Surrogate-model predictions

formula  functional  remark  work of separation [J/m²]
orthorhombic CoAsS(100)/tetragonal WO3(001)  ML-estimated r2SCAN+rVV10  -  0.84
body-centered cubic Nb(110)/hexagonal TiSe(10-10)  ML-estimated r2SCAN+rVV10  -  2.63
Zn(0001)/rhombohedral MoB2-type MoB2(10−14) interface  ML-estimated r2SCAN+rVV10  this method has passed no lab check, and failed one on pairs that react  2.05
P6/mmm VB2(10-12) on Fm-3m SrS(100)  ML-estimated r2SCAN+rVV10  this method failed a lab check: work of separation  1.39
hexagonal Nb2GaC(0001)/cubic GaAs(111)A  ML-estimated r2SCAN+rVV10  this method failed a lab check: work of separation  3.06
Sb(0001)/rutile-type IrO2(100) interface  ML-estimated r2SCAN+rVV10  this method has passed no lab check, and failed one on pairs that react  1.33
tetragonal AgAlSe2(101)/rhombohedral CuRhO2(01-12)  ML-estimated r2SCAN+rVV10  -  1.7
cubic Ni3Ge(110)/hexagonal LiPd(10-11)  ML-estimated r2SCAN+rVV10  -  3.24
Im-3m Fe(100) on P-3m1 Pr2O2S(01-11)  ML-estimated r2SCAN+rVV10  this method failed a lab check: work of separation  1.53
P-3m1 PtSe2(0001) on P6/mmm SrAg5(11-21)  ML-estimated r2SCAN+rVV10  -  1.04
orthorhombic VB(010)/cubic Cu3VS4(110)  ML-estimated r2SCAN+rVV10  this method failed a lab check: work of separation  2.63
tetragonal Mo5Si3(110)/face-centered cubic Pd(110)  ML-estimated r2SCAN+rVV10  -  4.89